Estimated by a model fitted to DFT

We ran estimated HSE06 hybrid DFT on the Co(i)-P(Si) associate in elemental silicon (Si) (remark: shallow levels aren't counted) and found that its charge-state transition level (0/+1) referenced to the VBM is 0.85 eV.
We ran ML-HSE06 hybrid DFT on Cd on Cu's site next to Li on Cu's site in Cu2O (space group Pn-3m) (remark: shallow levels aren't counted) and found that its charge-state transition level (0/+1) referenced to the VBM is 1.62 eV.
We ran ML-predicted HSE06 hybrid DFT on Nb on Zr's site next to Nb on Zr's site in monoclinic ZrO2 (space group P21/c) (remark: shallow levels aren't counted) and found that its charge-state transition level (-2/-1) referenced to the VBM is 4.68 eV.
When the Y(Hf)-C(O) associate in zircon-type hafnium(IV) silicate is calculated with ML-estimated HSE06 hybrid DFT (remark: shallow levels aren't counted), the charge-state transition level (+1/+2) referenced to the VBM is 2.76 eV.
We ran ML-predicted HSE06 hybrid DFT on interstitial Co next to interstitial O in monoclinic HfO2 (space group P21/c) (remark: shallow levels aren't counted) and found that its charge-state transition level (-1/0) referenced to the VBM is 3.4 eV.
We ran ML-estimated HSE06 hybrid DFT on the Ti(Ge)-Ca(Ge) associate in α-quartz germanium(IV) oxide (space group P3121, #152) (remark: shallow levels aren't counted) and found that its charge-state transition level (-2/-1) referenced to the VBM is 2.91 eV.
We ran surrogate HSE06 hybrid DFT on Hf on B's site next to Mo on B's site in BN (space group F-43m) (remark: shallow levels aren't counted) and found that its charge-state transition level (+1/+2) referenced to the VBM is 2.91 eV.
We ran surrogate HSE06 hybrid DFT on the Cd(Y)-Cd(Y) associate in cubic yttrium sesquioxide (space group Ia-3, #206) (remark: shallow levels aren't counted) and found that its charge-state transition level (0/+1) referenced to the VBM is 0.71 eV.
When the La(Al)-C(Al) associate in aluminium nitride (AlN) is calculated with ML-predicted HSE06 hybrid DFT (remark: shallow levels aren't counted), the charge-state transition level (-3/-2) referenced to the VBM is 5.02 eV.
We ran surrogate HSE06 hybrid DFT on the V(O)-C(Mg) associate in magnesium monoxide (MgO) (remark: shallow levels aren't counted) and found that its charge-state transition level (-3/-2) referenced to the VBM is 6.51 eV.
When a complex of a vanadium-on-carbon substitution and a sodium-on-silicon substitution in 3C-carborundum (space group F-43m, #216) is calculated with ML-predicted HSE06 hybrid DFT (remark: shallow levels aren't counted), the charge-state transition level (-2/-1) referenced to the VBM is 2.2 eV.
When the Y(Al)-As(O) associate in θ-aluminum(III) oxide (space group C2/m, #12) is calculated with ML-HSE06 hybrid DFT (remark: shallow levels aren't counted), the charge-state transition level (0/+1) referenced to the VBM is 2.6 eV.